Please note that all values here are machine-learned estimates of the indicated method's results, not actual calculations or measurements. Some random noise has been added.

The short answer is that the ML-predicted DFT (r2SCAN) segregation energy (dopant energy at the best interface site minus that inside the semiconductor) for Au at an interstitial site at the interface of Sr5Ge3 on SiGe(100) (remark: an idealized interface) is about -3.55 eV.
This section concerns the Eu/Si(100) interface with a single S interstitial (remark: an idealized interface), whose best-site segregation energy in ML-predicted DFT (r2SCAN) is about -5.7 eV.
In the ML-predicted hybrid DFT (HSE06) description of a vacancy of C next to Na on Si's site in 3C-SiC (F-43m), the binding energy of the complex (neutral defects, positive means attraction) is about 4.6 eV.
The ML-predicted DFT (r2SCAN) number for the film-substrate work of separation (including relaxation, with the impurity remaining on the surface where it is more stable) of BeO(11-20) (wurtzite type) coated with Os(0001), with 9.9 O atoms per square nanometre at the boundary (remark: not checked against measurements) is 0.26 J/m2.
For Rh(111) in contact with Li2CO3(001) (zabuyelite type) across an interface containing 8.5e14 S atoms per square centimetre (remark: this method failed a lab check: a work of adhesion's change between two substrates), ML-predicted r2SCAN+rVV10 gives the work of separation after relaxation as 0.32 J/m2.
Method: ML-predicted hybrid DFT (HSE06); property: binding energy for neutral defects (isolated defects minus complex); structure: the H_O-Sn_Cu complex in cuprite (red copper oxide); value: about 1.58 eV.
Here the relaxed work of adhesion for the Sb(0001)/B-terminated ScB2(11-21) (aluminium diboride type) junction incorporating Cl at 13.4 atoms per nm² (remark: not checked against measurements) is given by ML-predicted DFT (r2SCAN) as 0.68 J/m2.
We consider substitutional Sb sitting between the Sc film and the SiGe(110) surface (remark: an idealized interface), for which the ML-predicted DFT (r2SCAN) best-site segregation energy (interface minus semiconductor interior) is about -1.25 eV.
